Approximate values: calculated results with some random noise added.

If you need the E_seg relative to the bulk for P for Ge in the film (site 11, with 6 Ti and 2 Si as neighbours) at a contact of amorphous Ti0.50(Si,Ge)0.50 on Si0.5Ge0.5, sample 10, approximate r²SCAN (VASP, relaxed, k points: 4) gives about -1.4 eV.
For the E_seg relative to the bulk for Ga for Si in plane 2 (site 3, with 2 Ge and 2 Si as neighbours) at a contact of amorphous Ti0.50(Si,Ge)0.50 on Si0.5Ge0.5, wide sample 6, the approximate HSE06 (VASP, unrelaxed, spin: True) value is -0.35 eV.
Using approximate r²SCAN (VASP, relaxed, k points: 4), we find that the E_seg relative to the bulk for a-Ti0.62(Si,Ge)0.38/Si0.5Ge0.5 contact sample #3 with Si-site Ga (plane 1, site #1, neighbors 3 × Ti, 2 × Ge, 1 × Si) is -0.69 eV.
Within the approximate r²SCAN (Ansatz, unrelaxed, k points: 3) approximation, the E_seg relative to the bulk for P for Si in plane 5 (site 8, with 4 Si as neighbours) at a contact of amorphous Ti0.50Si0.50 on Si, wide sample 1 takes the value -0.27 eV.
The approximate HSE06 + SOC prediction for the E_seg relative to the bulk of the gallium dopant replacing germanium at site 4 of atomic plane 3 (coordinated by 2 Ge and 2 Si) at the interface between Si0.5Ge0.5 and amorphous Ti0.50(Si,Ge)0.50, sample 1 is about -0.64 eV.
For reference, the approximate r²SCAN (VASP, relaxed, force limit: 0.01) E_seg relative to the bulk for a-Ti0.33(Si,Ge)0.67/Si0.5Ge0.5 contact sample #4 with Si-site P (plane 1, site #3, neighbors 2 × Ti, 2 × Ge, 2 × Si) is about -0.54 eV.
We report the approximate HSE06 + SOC E_seg relative to the bulk for the antimony dopant replacing silicon at film site 9, next to 6 Mo and 2 Si atoms, in sample 2 of an amorphous Mo0.33Si0.67 contact to silicon as about 0.2 eV.
In this work, the E_seg relative to the bulk for the phosphorus dopant replacing silicon at film site 13, next to 6 Ti and 1 Si atoms, in sample 8 of an amorphous Ti0.50Si0.50 contact to silicon at the approximate r²SCAN (Ansatz, unrelaxed, k points: 4) level is -1.09 eV.
Evaluating the E_seg relative to the bulk for the Sn-doped a-Ti0.50Si0.50/Si contact (sample 11, dopant on Si site 1 in plane 3, with 4 Si neighbors) with approximate r²SCAN (VASP, relaxed, force limit: 0.01, spin orbit: False) gives about 0.12 eV.
We consider S for Ge in the film (site 11, with 6 Ti and 2 Si as neighbours) at a contact of amorphous Ti0.50(Si,Ge)0.50 on Si0.5Ge0.5, sample 10, for which the approximate HSE06 + SOC E_seg relative to the bulk is -2.60 eV.
Within the approximate r²SCAN (Ansatz, on VASP's structure) approximation, the E_seg relative to the bulk for a-Ti0.33(Si,Ge)0.67/Si0.5Ge0.5 contact sample #2 with Si-site Ga (plane 1, site #2, neighbors 1 × Ti, 2 × Ge, 2 × Si) takes the value about -0.41 eV.
For the E_seg relative to the bulk for the in-film S-on-Si substitution with 6 Ti and 2 Si neighbours at the a-Ti0.50Si0.50-on-Si contact (site 15, wide sample 8), the approximate r²SCAN (VASP, relaxed, force limit: 0.01) value is -1.87 eV.
The E_seg relative to the bulk for As_Si at film site 3 (coordinated by 7 Ti and 2 Si) of the a-Ti0.50(Si,Ge)0.50/Si0.5Ge0.5 contact (sample 2), according to approximate HSE06 (VASP, unrelaxed, k points: 2), is -1.09 eV.
